# Approximate values from a learned model for materials that may not exist

ML-r²SCAN+rVV10 run on amorphous 54ZrO₂-25.5La₂O₃-20.4Ga₂O₃ (mol%) (remark: a learned potential made the glass) finished: ρ = 5.68 g/cm³
ML-DFT-r2SCAN run on rhombohedral La₃Sn₂Te₄ (space group R3̄m), point defect V(La)[0], under lanthanum-rich conditions finished: E_form = 4.82 eV
an ML model of the study of a defect (r²SCAN+rVV10, against HSE06's band edges, with one trapped carrier's self-interaction removed) run on orthorhombic KCuPu₂S₄ (space group Cmcm), point defect Gd(Cu) (remark: further charges may be stable) finished: defect formation energy at mid-gap under the most favorable growth conditions = 1.93 eV
ML-DFT-r2SCAN run on cubic La₃Y₃HfTiPd₂₄ (space group Im3̄m), (111) surface finished: work function Φ = 3.98 eV